Approximate values from a learned model.

Within ML-r²SCAN, CaZr(AsO4)2 in C2/m, no. 12 is found to have an ε∞ (r2SCAN) of 3.24.